ML-r²SCAN+rVV10 with HSE06 band edges predicts that I4/mmm Cs2HgO2(001) on I4/m CsAgO(100) has a hole barrier from Cs2HgO2 into CsAgO of 0.00 eV. ML-r²SCAN+rVV10 with HSE06 band edges predicts that the rhombohedral zinc silicate (11-20)/orthorhombic molybdenum trioxide (100) heterojunction has a hole barrier from Zn2SiO4 into MoO3 of 1.27 eV. ML-r²SCAN+rVV10 with HSE06 band edges gives the cubic potassium chloride (110)/cubic strontium titanate (110) heterojunction, fit 3 a hole barrier from KCl into SrTiO3 of -1.16 eV. ML-r²SCAN+rVV10 with HSE06 band edges gives the cubic bismuth germanate (100)/monoclinic lanthanum disilicate (011) heterojunction a hole barrier from Bi4Ge3O12 into La2Si2O7 of -0.29 eV. ML-r²SCAN+rVV10 with HSE06 band edges gives the monoclinic tantalum oxynitride (100)/tetragonal strontium tungstate (001) heterojunction a hole barrier from TaON into SrWO4 of 1.82 eV. ML-r²SCAN+rVV10 with HSE06 band edges gives the cubic sodium oxide (111)/cubic germanium telluride (100) heterojunction a hole barrier from Na2O into GeTe of -0.75 eV. ML-r²SCAN+rVV10 with HSE06 band edges predicts that the cubic cadmium selenide (110)/orthorhombic gadolinium scandate (100) heterojunction (remark: 4f levels left out) has a hole barrier from CdSe into GdScO3 of 1.60 eV. ML-r²SCAN+rVV10 with HSE06 band edges gives I4/mmm CaO2(001) on Fm-3m CaO(100) a hole barrier from CaO2 into CaO of -0.59 eV. ML-r²SCAN+rVV10 with HSE06 band edges gives the monoclinic SrBi2O4(100)/orthorhombic yttrium scandate (001) heterojunction a hole barrier from SrBi2O4 into YScO3 of 0.16 eV. ML-r²SCAN+rVV10 with HSE06 band edges predicts that the cubic barium oxide (100)/cubic cadmium sulfide (100) heterojunction has a hole barrier from BaO into CdS of 0.19 eV. ML-r²SCAN+rVV10 with HSE06 band edges predicts that the cubic germanium telluride (100)/trigonal Sm2O2Se(01-11) heterojunction (remark: 4f levels left out) has a hole barrier from GeTe into Sm2O2Se of 1.65 eV. ML-r²SCAN+rVV10 with HSE06 band edges gives the monoclinic Ag2SiS3(10-1)/orthorhombic indium vanadate (011) heterojunction, fit 2 a hole barrier from Ag2SiS3 into InVO4 of 2.48 eV. ML-r²SCAN+rVV10 with HSE06 band edges predicts that I4/mmm K2MgH4(001) on P-62m CaP(10-10) has a hole barrier from K2MgH4 into CaP of -2.63 eV. ML-r²SCAN+rVV10 with HSE06 band edges gives the cubic cesium lead chloride (100)/cubic TiPtGe(110) heterojunction a hole barrier from CsPbCl3 into TiPtGe of -0.64 eV. ML-r²SCAN+rVV10 with HSE06 band edges gives the cubic lanthanum nitride (100)/cubic zinc gallate (110) heterojunction a hole barrier from LaN into ZnGa2O4 of 3.47 eV. ML-r²SCAN+rVV10 with HSE06 band edges predicts that the monoclinic hafnium trisulfide (001)/tetragonal silver aluminum telluride (101) heterojunction, fit 2 has a hole barrier from HfS3 into AgAlTe2 of -1.30 eV. ML-r²SCAN+rVV10 with HSE06 band edges predicts that the titanium dioxide (110) [P42/mnm]/rhombohedral Bi2Te2S(0001) heterojunction has a hole barrier from TiO2 into Bi2Te2S of -2.65 eV. ML-r²SCAN+rVV10 with HSE06 band edges gives the cubic LuNiSb(110)/4H silicon carbide (10-10) heterojunction a hole barrier from LuNiSb into SiC of 1.53 eV. ML-r²SCAN+rVV10 with HSE06 band edges gives the tetragonal InGaAs2(100) [zincblende (110)]/tetragonal scandium phosphate (100) heterojunction a hole barrier from InGaAs2 into ScPO4 of 4.13 eV. ML-r²SCAN+rVV10 with HSE06 band edges gives the rhombohedral gallium oxide (01-12)/tetragonal CsAuCl3(112) heterojunction a hole barrier from Ga2O3 into CsAuCl3 of -1.49 eV. ML-r²SCAN+rVV10 with HSE06 band edges gives Pm-3m SrTiO3(110) on F-43m ZnS(110) a hole barrier from SrTiO3 into ZnS of -1.84 eV. ML-r²SCAN+rVV10 with HSE06 band edges predicts that the trigonal Ho2O2Se(0001)/rhombohedral RbSmO2(0001) heterojunction (remark: 4f levels left out) has a hole barrier from Ho2O2Se into RbSmO2 of -2.21 eV. ML-r²SCAN+rVV10 with HSE06 band edges predicts that the orthorhombic KAs(001)/rhombohedral gallium oxide (01-12) heterojunction has a hole barrier from KAs into Ga2O3 of 3.79 eV. ML-r²SCAN+rVV10 with HSE06 band edges gives the trigonal silicon nitride (10-10)/tetragonal copper cadmium tin sulfide (001) heterojunction a hole barrier from Si3N4 into Cu2CdSnS4 of -0.99 eV.